Estimates from a network trained on simulations for known or invented materials

formula  symmetry  system  theory  remark  result
BaIn$_2$O$_4$S$_6$Te$_2$  P2$_1$  $\mathrm{H_{i}}$  ML-r2SCAN with HSE06 band edges  further charges may be stable  donor level (+1/0) above E$_v$ 1.83 eV
BaCu2SnS4  C2  -  ML-r²SCAN  -  ΔH$_f$ -0.92 eV/atom
C$_{12}$Cr$_5$Hf$_5$TaZr  C2/c  (110) surface  ML-r²SCAN  -  WF 3.75 eV
monolayer GaS on Sn(100)  -  -  ML-r2SCAN+rVV10  -  unrelaxed work of separation W$_{sep}$ 0.30 J/m^2
NdGaO$_3$(100) deposited on SiC(110) (F-43m)  -  -  ML-r2SCAN+rVV10 with HSE06 band edges  4f levels left out  valence-band edge of NdGaO$_3$ above that of SiC -2.81 eV
AuGa$_3$Mg$_3$  C2/m  -  ML-r²SCAN  -  ΔH$_f$ -0.26 eV/atom
FeAl3  Pm-3m  -  ML-r²SCAN  -  direction-averaged coefficient of linear thermal expansion (CLTE) at 300 K 12.1 ×10⁻⁶ K⁻¹
Mo (molybdenum)  Im-3m  dilute Ir impurity  ML-r²SCAN  -  heat of solution with respect to the pure elemental solute 0.34 eV
β-Al$_{0.5}$In$_{0.25}$Ga$_{1.25}$O$_3$/β-Al$_{0.75}$In$_{0.25}$GaO$_3$ on β-Al$_{1.25}$In$_{0.25}$Ga$_{0.5}$O$_3$(001)  -  -  an ML model of a dielectric-dependent hybrid + spin-orbit coupling  this method failed a lab check  valence-band edge of β-Al$_{0.5}$In$_{0.25}$Ga$_{1.25}$O$_3$ above that of β-Al$_{0.75}$In$_{0.25}$GaO$_3$ 0.10 eV
Ga(010)–Pd-terminated PdCoO$_2$(0001) interface  -  -  ML-r2SCAN+rVV10  this method failed a lab check  work of separation (WoS) 4.17 J/m^2
SiO$_2$-HfO$_2$ glass (molar ratio 82:18)  -  -  ML-HSE06  a learned potential made the glass  estimated E$_g$ including tail states 5.96 eV
CoAl(110)–Sr-terminated SrHfO$_3$(101) interface  -  -  ML-r2SCAN+rVV10 with HSE06 band edges  -  E$_c$ − E$_F$ at the interface 2.28 eV
C$_{15}$H$_{15}$NO$_8$  P-1  -  ML-HSE06  -  estimated E$_g$ 3.37 eV
S$_4$Sc$_2$Zn  Fd-3m  substitutional vanadium on the scandium site  ML-r2SCAN with HSE06 band edges  further charges may be stable  donor level (+1/0) above E$_v$ 0.52 eV
CaMnS$_2$  R3m  -  ML-r2SCAN+rVV10  -  electron band mass 1.18 m₀
CuFrS$_3$Zr  Cmcm  $\mathrm{S_{Cu}}$  ML-r2SCAN+rVV10 with HSE06 band edges  further charges may be stable  donor level (+1/0) above E$_v$ 0.58 eV
In$_2$O$_7$Ti$_2$  C2/m  $\mathrm{Al_{Ti}}$  ML-r2SCAN with HSE06 band edges  further charges may be stable  acceptor ionization energy (0/-1) 1.28 eV
In$_2$La$_3$  P4/mbm  (102) surface  ML-PBEsol  -  surface energy σ 0.89 J/m^2
BaRh$_4$Sb$_{12}$  Im-3  -  ML-r²SCAN  -  estimated E$_g$ 0.00 eV
C$_3$In$_2$N$_6$  R-3c  $\mathrm{Sn_{In}}$  an ML model of the study of a defect (r2SCAN, against HSE06's band edges, with one trapped carrier's self-interaction removed)  further charges may be stable  E$_{form}$ (mid-gap Fermi level, growth conditions favoring the defect) 0.32 eV
AuMgPt$_2$  Im-3m  -  ML-PBEsol + spin-orbit coupling  -  electron-phonon resistivity at 300 K 7.7 micro-ohm cm
InGaAs$_2$(001) [zincblende (100)] deposited on RbTmS$_2$(10-14)  -  -  ML-r2SCAN+rVV10  this method failed a lab check  work of interfacial separation 0.68 J/m^2
Rb2CO3  P21/c  -  ML-HSE06  -  electronic dielectric constant 2.27
CaPtSi$_2$  Cmcm  $\mathrm{V_{Pt}}^{×}$, μ_Pt at the Pt-rich limit  ML-r²SCAN  -  E$_f$ 3.24 eV